These calculated values have been blurred a little, so none is exact

Calculations on Al on Hf's site next to Ba on Hf's site in monoclinic HfO2 (space group P21/c) with approximate HSE06 yield an Eb (Fermi level in the middle of the gap, positive means attraction) of 0.38 eV.